Estimates for ideal, clean interfaces

According to estimated r²SCAN+rVV10, the ZrB$_{2}$(10$\bar{1}$1)/FeNi$_{3}$(100) interface has a work of separation per unit area of 4.23 J/m².
At the estimated r²SCAN+rVV10 level, the Mo$_{3}$B$_{2}$(100)/KGa$_{3}$(112) interface (remark: this method failed a lab check: work of separation) shows a work of separation per unit area of 2.72 J/m².
According to estimated r²SCAN+rVV10, P63/mmc La(0001) on P63/mmc Nb2AlC(0001) has a work of separation per unit area of 3.08 J/m².
At the estimated r²SCAN+rVV10 level, the Ti$_{2}$O(01$\bar{1}$1)/LaCu$_{2}$(10$\bar{1}$1) interface shows a work of separation per unit area of 2.37 J/m².
According to estimated r²SCAN+rVV10, the CoSi(100)/Ti$_{8}$C$_{5}$(01$\bar{1}$2) interface has a work of separation per unit area of 3.92 J/m².
According to estimated r²SCAN+rVV10, the TiGe$_{2}$(111)/TiAl$_{3}$(101) interface has a work of separation per unit area of 2.8 J/m².
According to estimated r²SCAN+rVV10, Pnma FeB(001) on C2/c SrAl4O7(100) (remark: this method failed a lab check: work of separation) has a work of separation per unit area of 0.84 J/m².
At the estimated r²SCAN+rVV10 level, the Zr$_{3}$Ge(100)/ScB$_{2}$(11$\bar{2}$0) interface shows a work of separation per unit area of 4.23 J/m².
According to estimated r²SCAN+rVV10, the Zr$_{2}$Se(110)/cubic C(110) interface (remark: this method failed a lab check: work of separation) has a work of separation per unit area of 3.99 J/m².
At the estimated r²SCAN+rVV10 level, the tetragonal ZrO$_{2}$(001)/Bi$_{2}$Al$_{4}$O$_{9}$(001) interface shows a work of separation per unit area of 0.58 J/m².
At the estimated r²SCAN+rVV10 level, the Ar(100)/KCl(100) interface shows a work of separation per unit area of 0.06 J/m².
According to estimated r²SCAN+rVV10, the Nb$_{2}$GaC(10$\bar{1}$0)/MgF$_{2}$(110) interface (remark: this method failed a lab check: work of separation) has a work of separation per unit area of 0.82 J/m².